# ML estimates for known or invented materials (not calculations)

[ML-r²SCAN, quasi-harmonic to first order] monoclinic Y2MoO6 (space group P2/c): average linear CTE at 300 K (r2SCAN) = 8.6 ppm/°C